Formula, Functional, Remark, Result
KTaₓNb₁₋ₓO₃ (x = 0.25)/La₀.₅Y₀.₅Sc₀.₇₅In₀.₂₅O₃ interface on SrTiO₃(001), an ML model of a dielectric-dependent hybrid + SOC, this method failed a lab check, electron barrier from KTa₀.₂₅Nb₀.₇₅O₃ into La₀.₅Y₀.₅Sc₀.₇₅In₀.₂₅O₃ 3.57 eV
PbZrₓTi₁₋ₓO₃ (x = 0.75)/lead zirconate interface on LaLuO₃(001), an ML model of a dielectric-dependent hybrid + SOC, this method failed a lab check, electron barrier from PbZr₀.₇₅Ti₀.₂₅O₃ into PbZrO₃ 0.23 eV
barium titanate/CaₓPb₁₋ₓSnO₃ (x = 0.5) interface on SrHfO₃(001), an ML model of a dielectric-dependent hybrid + SOC, this method failed a lab check, electron barrier from BaTiO₃ into Ca₀.₅Pb₀.₅SnO₃ 0.47 eV
β-Al₀.₅In₀.₂₅Ga₁.₂₅O₃/β-(AlₓGa₁₋ₓ)₂O₃ (x = 0.75) interface on β-Al₀.₇₅In₀.₂₅GaO₃(010), an ML model of a dielectric-dependent hybrid + SOC, this method failed a lab check, electron barrier from β-Al₀.₅In₀.₂₅Ga₁.₂₅O₃ into β-Al₁.₅Ga₀.₅O₃ 1.25 eV
calcium stannate/BaHfₓSn₁₋ₓO₃ (x = 0.25) interface on SrTiO₃(001), an ML model of a dielectric-dependent hybrid + SOC, this method failed a lab check, electron barrier from CaSnO₃ into BaHf₀.₂₅Sn₀.₇₅O₃ 0.10 eV
CaSnO3/SrSnO3 on CaTi0.75Ge0.25O3(001), an ML model of a dielectric-dependent hybrid + SOC, this method failed a lab check, electron barrier from CaSnO₃ into SrSnO₃ -0.48 eV
Ba0.5Sr0.5TiO3/KNbO3 on Sr0.5Ca0.5ZrO3(001), an ML model of a dielectric-dependent hybrid + SOC, this method failed a lab check, electron barrier from Ba₀.₅Sr₀.₅TiO₃ into KNbO₃ -0.46 eV
LaAlₓSc₁₋ₓO₃ (x = 0.5)/silver tantalate interface on BiScO₃(001), an ML model of a dielectric-dependent hybrid + SOC, this method failed a lab check, electron barrier from LaAl₀.₅Sc₀.₅O₃ into AgTaO₃ -2.35 eV
β-(AlₓGa₁₋ₓ)₂O₃ (x = 0.25)/β-(AlₓGa₁₋ₓ)₂O₃ (x = 0.625) interface on β-AlGaO₃(2̄01), an ML model of a dielectric-dependent hybrid + SOC, this method failed a lab check, electron barrier from β-Al₀.₅Ga₁.₅O₃ into β-Al₁.₂₅Ga₀.₇₅O₃ 0.73 eV
SrZrₓTi₁₋ₓO₃ (x = 0.5)/LaAlₓIn₁₋ₓO₃ (x = 0.75) interface on KNbO₃(001), an ML model of a dielectric-dependent hybrid + SOC, this method failed a lab check, electron barrier from SrZr₀.₅Ti₀.₅O₃ into LaAl₀.₇₅In₀.₂₅O₃ 1.68 eV
lead titanate/silver niobate interface on PrScO₃(001), an ML model of a dielectric-dependent hybrid + SOC, this method failed a lab check, electron barrier from PbTiO₃ into AgNbO₃ -0.39 eV
potassium tantalate/BaₓPb₁₋ₓTiO₃ (x = 0.5) interface on Sr₀.₅Pb₀.₅Hf₀.₅Sn₀.₅O₃(001), an ML model of a dielectric-dependent hybrid + SOC, this method failed a lab check, electron barrier from KTaO₃ into Ba₀.₅Pb₀.₅TiO₃ -0.34 eV